Estimates, from a fitted model

# ML-estimated bandgap [eV]; ML-estimated volume per atom [Å³]
Al$_{0.85}$Ga$_{0.15}$As$_{0.46}$Sb$_{0.54}$: 1.52, 26
Cd3TePbO7: 2.73, 13.6
KSrLa$_{5}$O$_{9}$: 4.99, 16.9
Zn3MoO6: 3.15, 12.1
Si$_{0.96}$GeGa$_{0.04}$ (P6$_{3}$mc): 1.04, 22
In$_{3}$As$_{2.19}$P$_{0.81}$: 0.60, 27
NaZnAgSnS4: 2.05, 24
ScMn7O11.4S0.6: 2.85, 11.4
NaVCuO$_{4}$: 2.00, 11.9
CuInSe$_{1.9}$Te$_{0.1}$ (I-42d): 0.97, 25
SrLa$_{2}$Te$_{5}$O$_{14}$: 3.83, 16.2
LiLa$_{0.2}$Al$_{0.8}$TiO$_{4}$: 3.98, 10.2
LiYbS2: 2.70, 19.6
BaPd(ClO3)4: 2.71, 16.0
Ag$_{0.94}$Hg$_{0.06}$Cl: 3.01, 22
Cs$_{2}$SnBr$_{2.69}$Cl$_{3.31}$: 3.66, 33
Ba2In2Se4.99Te0.01: 2.15, 31
NaLa(PS$_{3}$)$_{2}$ (P2$_{1}$/c): 3.22, 23
LaCuTe$_{2}$: 0.87, 27
CaCdB$_{2}$O$_{5}$: 4.67, 11.4
AuSCl: 1.98, 24
LuCuY$_{3}$S$_{7}$: 2.10, 22
Cs6SnPt2Br5Cl13: 2.19, 31
Na$_{2}$Ca$_{3}$Se$_{4}$O$_{12}$: 5.16, 14.9
Yb$_{0.33}$Eu$_{0.67}$Te: 1.81, 34
Al$_{7}$Ga$_{0.96}$In$_{0.04}$As$_{8}$: 2.24, 23
Ca$_{2}$Sb$_{2}$Se$_{3}$O$_{2}$ (P2$_{1}$/c): 1.57, 22
SrGa2Se6Ge: 2.31, 26
PbS0.8Te0.2: 0.40, 28
ScNb(SrS$_{3}$)$_{2}$: 1.24, 22
ZnTe$_{0.99}$S$_{0.01}$: 2.24, 28
Mg0.19Ni0.81O: 3.91, 9.2